- DyHgIn (P-62m): ML-DFT (r2SCAN) B0 73 GPa
- monolayer HfSe2 on NbC(100): ML-r2SCAN+rVV10 with HSE06 band edges (remark: this method failed a lab check) Schottky barrier to the conduction band 0.19 eV
- amorphous Si89Mg11 oxynitride with 25% N: ML-r2SCAN+rVV10 (remark: a learned potential made the glass) ρ 2.56 g/cm^3
- HfIr3(100)/hexagonal niobium nitride (10-10): ML-r2SCAN+rVV10 (remark: this method failed a lab check) ideal work of separation 3.66 J/m²
- hafnium in copper at 750 K: ML-DFT (r2SCAN) free energy of grain boundary segregation -0.83 eV
- amorphous Ni80La12Hf8: ML-DFT (r2SCAN) (remark: a learned potential made the glass; the modulus is about 15% above a fully relaxed glass's) Young's modulus of elasticity 91 GPa
- C10H17N7O2 (P-1): ML-r2SCAN+rVV10 electron band mass 6.6 m_e
- amorphous S27Ge11Se62: ML-r2SCAN+rVV10 (remark: a learned potential made the glass) ΔEf -0.01 eV atom⁻¹
- amorphous In44As6Te26S24: ML-r2SCAN+rVV10 (remark: a learned potential made the glass) ΔEf -0.39 eV atom⁻¹
- Ca2La (P6/mmm): ML-DFT (r2SCAN) shear modulus 12.1 GPa
- In2IrPtZn2 (Fm-3m): ML-DFT (r2SCAN) plasma frequency 5.97 eV
- Ca3Hf2O9Zr (P-3m1): ML-DFT (r2SCAN) electron band mass 0.74 m_e
- amorphous Hf0.8Y0.2O1.9 on AlGaAs2: ML-r2SCAN with hybrid band edges (remark: a learned potential made the glass; this method failed a lab check) CBO (Hf0.8Y0.2O1.9 minus AlGaAs2) 1.34 eV
- AsBa2InSb (P21/m): ML-r2SCAN+rVV10 plasma frequency 2.09 eV
- Ca0.5Pb0.5SnO3/SrTiO3 on NaNbO3(001): an ML model of a dielectric-dependent hybrid + SOC (remark: this method failed a lab check) CBO (SrTiO3 relative to Ca0.5Pb0.5SnO3) -0.71 eV
- C8H6Cl2CuN2 (C2/m): ML-r2SCAN+rVV10 estimated band gap Eg 1.37 eV
- amorphous Ba35Si33B32 oxide: ML-r2SCAN+rVV10 (remark: a learned potential made the glass) Young's modulus of elasticity 45.9 GPa
- C4Co3FeLu2Y2 (P-4m2): ML-DFT (r2SCAN) estimated band gap Eg 0.00 eV
- MgS0.625Te0.375/MgS0.4375Te0.5625 heterojunction grown on InP(001): ML-HSE06 + SOC (remark: this method failed a lab check) CBO (MgS0.4375Te0.5625 relative to MgS0.625Te0.375) 0.09 eV
- CuHf4NiP2 (Pm), neutral Hf monovacancy, Hf-rich: ML-DFT (r2SCAN) formation energy 3.27 eV
- Ge4Nb8Rh3Ru2Sm4 (Cm): ML-DFT (r2SCAN) shear modulus 61 GPa
- amorphous Al0.87La0.13O0.879N0.414: ML-r2SCAN+rVV10 (remark: a learned potential made the glass) ΔEf -2.64 eV atom⁻¹
- single-layer phosphorene in contact with copper(110): ML-r2SCAN+rVV10 with HSE06 band edges (remark: this method failed a lab check) Schottky barrier to the conduction band 0.44 eV
- germanium disulfide (130) surface (Cmcm): ML-DFT (r2SCAN) surface energy 0.06 J/m²